WB on β-Ga2O3(100)
functional: ML-r²SCAN with HSE06 band edges
remark: this method failed a lab check
electron barrier: 0.36 eV

ErS on top of AlP (001)
functional: ML-r²SCAN with HSE06 band edges
remark: this method failed a lab check; 4f levels left out
electron barrier: 0.67 eV

RhTe2 on 3C-SiC(110)
functional: ML-r²SCAN with HSE06 band edges
remark: this method failed a lab check
electron barrier: 0.48 eV

AuGa2 on top of AlN (000-1)
functional: ML-r²SCAN with HSE06 band edges
remark: this method failed a lab check
electron barrier: 2.66 eV